ML estimates for possibly hypothetical materials.

Calculations on monoclinic Mg6 Pb2 S12 Sn1 (space group Pc, no. 7) with ML-r2SCAN yield a high-frequency dielectric constant ε∞ (r2SCAN) of 5.57.

With ML-r2SCAN with HSE06 band edges, we obtain for interstitial Cl in Na2SrCl4 (space group Cmcm) (remark: further charges may be stable) an E(0/-) - E_VBM of 2.22 eV.

With ML-r2SCAN, we obtain for hexagonal Au1 H9 Ir2 Rb4 (space group P63/mmc, no. 194) a bulk modulus B of 20.6 GPa.

Calculations on trigonal Ga2 Mg1 O6 (space group P321, no. 150) with ML-r2SCAN yield a predicted E_gap of 3.12 eV.

Calculations on BiOBr monolayer on a Td-WTe2 electrode with ML-r2SCAN+rVV10 yield a rigid work of separation of 0.21 J/m2.

With ML-r2SCAN+rVV10, we obtain for glassy Ga0.05Sb0.2Te0.17Se0.58 (remark: a learned potential made the glass) a mass density (ρ) of 5.14 g cm⁻³.

With ML-r2SCAN+rVV10 with HSE06 band edges, we obtain for Ti2AlC(0001) on CaO(100) (remark: this method failed a lab check) an n-type Schottky barrier of 1.02 eV.

Calculations on orthorhombic Al1 Ca1 Pd1 (space group Pnma, no. 62) with ML-r2SCAN yield a room-temperature resistivity of 17.9 uOhm cm.